Estimated by a model fitted to DFT

HfO2 in Pca21, orthorhombic, Hf-site Ba next to Hf-site Zr | surrogate HSE06 | pair binding energy for Fermi level at the host's own trapped hole's level (positive if bound) 0.04 eV